# A fitted model's guesses for materials that may not exist (not simulated directly)

crystal; symmetry; theory; Fermi velocity vF (rms) [×10⁵ m/s]
Ga5W4Ru; P4/mmm; ML-r2SCAN; 5.61
PdZnIn3; P21/m; ML-r2SCAN; 9.7
Mg6In3SnSb2Pd3; R-3m; ML-r2SCAN; 7.82
AgPd4Pt; P4/mmm; ML-r2SCAN; 4.01
V4NiAgC; Pmc21; ML-r2SCAN; 1.80
ScGaBi7Pd35Au9; I-42m; ML-r2SCAN; 3.92
BaCaZn2Si2; P-3m1; ML-r2SCAN; 3.79
Ca2NiPd3As4; P-4m2; ML-r2SCAN; 4.79
La3Ni2Sb3Pt; P63mc; ML-r2SCAN; 2.58
Ti4NbZn3; Pmmm; ML-r2SCAN; 2.52
Mn6Ga2C; P4/mmm; ML-r2SCAN; 3.40
LuZr2ScIn4Fe2; I4/mmm; ML-r2SCAN; 3.84
Nb7V; I4/mmm; ML-r2SCAN; 3.78
Ca5Sc5In4Si2Sn4Pd2; P4/mmm; ML-r2SCAN; 3.95
Y4GaAsSe2; P2/m; ML-r2SCAN; 5.10
CaCu6Ge2; I4/mmm; ML-r²SCAN+rVV10; 7.9
Nb13Ge3; Pmm2; ML-r2SCAN; 2.36
Ba7SnP3Pd27; Cmcm; ML-r2SCAN; 3.22
ScTiCu4Zn2; P4/mmm; ML-r2SCAN; 4.45
Fe3Mg6Al; P21/m; ML-r2SCAN; 3.21
Lu3Ta3CoSi6B3; Cmmm; ML-r2SCAN; 3.68
Ta2AlAs3; R-3m; ML-r2SCAN; 4.06
PtCuTe6; C2/m; ML-r2SCAN; 5.21
Zr2NbRu3; Cmmm; ML-r2SCAN; 4.42
Sr2MgRh3Sn4; P-4m2; ML-r2SCAN; 4.98
Ba4AlSb; Pnma; ML-r2SCAN; 1.96
TiCuRhSi; F-43m; ML-r2SCAN; 1.96
Pd3Sr2In3; Immm; ML-r2SCAN; 6.20
Hf3Zr4Sn2As3; Pmmm; ML-r2SCAN; 3.79
AuPt2Ga5; Immm; ML-r2SCAN; 8.7
NiCuAu; Cmcm; ML-r2SCAN; 5.04
BaSr3Ni4Sb8Rh4; Pc; ML-r2SCAN; 3.63